Estimates, from a fitted model

# ML-estimated band gap [eV]; ML-estimated point of fusion [K]; ML-estimated thermal conductivity κ [W/m·K]; ML-estimated polycrystalline bulk modulus [GPa]
K2Ga2SiS6 = 3.6 1046 1.2 24.6
K2Zn3Si3Te10 = 1.8 914 0.9 19.5
As8Br2O11 = 3.6 660 1.9 20.0
Ag6CdTe4 = 0.62 1055 0.25 47.6
NaPSe2 = 2.1 712 1.5 21.4
Cu2Ga0.06Ge0.94Se3 = 1.1 986 1.6 47.7
LiIn0.8Ga0.2Te2 = 1.8 944 2.4 28.5
K0.9Na0.1CuSnSe3 = 1.3 885 0.63 25.7
CsPb0.6Sn0.4I3 = 1.4 787 0.28 14.2
BeGa2Fe2As2O12 = 2.7 1355 4.1 108
Mg3Sb1.66Bi0.34 = 0.45 1231 1.3 41.2
NiGaAlTe4 = 0.72 1038 1.9 35.0
Nd1.88La0.12Ti2O7 (Fd-3m) = 3.5 2019 1.7 186
KMgP0.75As0.25 = 1.7 1336 3.3 33.3
K2NaYF6 = 10.0 1247 2.0 38.1
Zr0.75Hf0.25Br3.23 = 1.0 853 0.8 16.0
Li2Pr2W5O19 = 4.0 1493 2.2 101
Ba2PrTaO6 = 4.3 2586 1.8 137
S0.4O0.6 (Im-3m) = 3.7 280 4.1 9.7
Rb2LiBiI6 (Fm-3m) = 1.9 771 0.27 13.5
CeBiSb2O8 = 2.8 1618 2.6 120
Nd3Ge2BrO8 = 4.7 1900 2.1 113
CsSrNO3F = 4.2 991 0.9 33.9
CrCu3Sm4S12 = 0.9 1371 1.2 80